Task: estimate the ML-r2SCAN+rVV10 result for Sc4SeTe5 (C2/m).
Answer: elastic constant (C11) 75 GPa

Task: estimate the ML-r2SCAN+rVV10 result for Cu2ZrSn2S5 (C2/m).
Answer: elastic constant (C11) 93 GPa

Task: estimate the ML-r2SCAN result for FeN6Si (C2/m).
Answer: elastic constant (C11) 208 GPa

Task: estimate the ML-r2SCAN result for AsMgGa (P-62m).
Answer: elastic constant (C11) 117 GPa

Q: What does ML-r2SCAN give for Al2As12ThTi2Zr (Cm)?
A: The elastic constant (C11) is 178 GPa.

Q: What does ML-r2SCAN give for the zirconium iridium telluride Zr4Ir3Te (P63/mmc)?
A: The elastic constant (C11) is 245 GPa.

Q: What does ML-r2SCAN+rVV10 give for Au2BaSSnTe3 (P1)?
A: The elastic constant (C11) is 44 GPa.

Task: estimate the ML-r2SCAN result for mayenite electride (Al7Ca6O16).
Answer: elastic constant (C11) 170 GPa

Q: What does ML-r2SCAN give for Ba13Pd2 (P-1)?
A: The elastic constant (C11) is 19 GPa.

Task: estimate the ML-r2SCAN result for N8Si3TiZr3 (R-3m).
Answer: elastic constant (C11) 452 GPa

Q: What does ML-r2SCAN+U give for GdMnO6S (P-31c)?
A: The elastic constant (C11) is 265 GPa.

Task: estimate the ML-r2SCAN+rVV10 result for H9I3N9 (P-1).
Answer: elastic constant (C11) 30 GPa